Estimates, from a fitted model

Columns: ML-estimated band gap [eV]; ML-estimated zero-frequency dielectric constant
Fe0.2Ni0.8O 3.43 13
ZnHfIr2O7 0.66 17
HoPPd2S6 1.84 11
Rb0.04Cu1.96Se 1.36 14
SnPbSe3 0.66 40
Hf18Bi2H42Br9N3 1.74 15
tetragonal NdN1.61Ge0.39 (I41/amd) 2.31 26
orthorhombic Ba2SmIn0.25Ga0.75S5 (Cmc21) 2.99 14
Mg0.4Zn0.6Se 3.28 8
BaAg2TiS4 1.73 13
Cd0.9Mg0.1Te 1.71 10
GaSb0.95Ge0.05 0.67 16
W0.92Mo0.08Se2 1.59 13
GaIr0.1Se0.9 1.75 12
CaTe0.49Pt0.51O3 2.54 14
Hg0.92Zn0.08Se 0.52 23
monoclinic FeN1.88K0.12C2O2 (C2/m) 3.29 6.1
BiTeFO3 (P4/nmm) 3.21 25
SmZn3P3 0.59 20
Zn4.8GaSn0.2O7 3.09 9
Cs2Ag4Bi4Se9 0.78 41
PrAl3S6 2.89 15
RbSiPS5 3.33 7.8
K2FeSn2IBr7 2.22 13